CaBAsS₅ (space group P3₁21, No. 152); ML-GW (G0W0 from r²SCAN); estimated VBM–CBM gap 3.4 eV
oxygen difluoride (space group Pnma, No. 62); ML-DFT-HSE06; estimated VBM–CBM gap 5.5 eV
RbCu₂VSe₂S₂ (space group Pm, No. 6); ML-DFT-HSE06; estimated VBM–CBM gap 1.9 eV
Rb₂Li₂USe₄ (space group Cmce, No. 64); ML-DFT-HSE06; estimated VBM–CBM gap 2.4 eV
Li2Ti6O13 (space group C2/m); ML-DFT-HSE06; estimated VBM–CBM gap 4.6 eV
Sr₃Mg₈Cu₄O₉ (space group Cm, No. 8); ML-DFT-HSE06; estimated VBM–CBM gap 0.8 eV
CaCuSeF (space group P4/nmm); ML-DFT-HSE06; estimated VBM–CBM gap 2.6 eV
CuMnInSe3 (space group P-4); ML-DFT-HSE06; estimated VBM–CBM gap 1.5 eV
InAsSe₃ (space group Cmc2₁, No. 36); ML-G0W0 with spin-orbit coupling; estimated VBM–CBM gap 1.1 eV
ScPt₂Sn (space group Cmcm, No. 63); ML-DFT-HSE06; estimated VBM–CBM gap 0.0 eV
Cs₃GaNiSe₄ (space group P2₁/c, No. 14); ML-DD-r²SCANH with spin-orbit coupling; estimated VBM–CBM gap 2.9 eV
BaScAsSe₃ (space group P3̄, No. 147); ML-DFT-HSE06; estimated VBM–CBM gap 1.2 eV
In₂Te₃RuS₂ (space group C2/m, No. 12); ML-DFT-HSE06; estimated VBM–CBM gap 0.9 eV
Zn₂InAlTe₂S₂ (space group P1, No. 1); ML-GW (G0W0 from r²SCAN); estimated VBM–CBM gap 2.3 eV
Ba₂Zn₂As₂O (space group P1̄, No. 2); ML-G0W0 with spin-orbit coupling; estimated VBM–CBM gap 1.5 eV
LaAg2InF8 (space group P2/m); ML-DFT-HSE06; estimated VBM–CBM gap 3.5 eV
NaSeO₂F (space group P2₁/m, No. 11); an ML model of an optimally tuned hybrid with spin-orbit coupling; estimated VBM–CBM gap 6.9 eV
Ta2Bi4Ir3O17 (space group Pm); ML-DFT-HSE06; estimated VBM–CBM gap 0.2 eV
C₆I₂F₄ (space group P2₁/c, No. 14); ML-DFT-HSE06; estimated VBM–CBM gap 3.9 eV
Ba2ZrO4 (space group I4/mmm); ML-DD-r²SCANH with spin-orbit coupling; estimated VBM–CBM gap 5.6 eV
K2Sr8TePbO15 (space group P4/mmm); ML-DFT-HSE06; estimated VBM–CBM gap 2.6 eV
Sc3GaPo6 (space group Cmc21); ML-DFT-HSE06; estimated VBM–CBM gap 0.7 eV
MgReSeN (space group P6₃mc, No. 186); ML-DD-RSH-CAM with spin-orbit coupling; estimated VBM–CBM gap 1.0 eV
Rb₂CsRh₂I₉ (space group P3̄m1, No. 164); ML-DFT-HSE06; estimated VBM–CBM gap 1.7 eV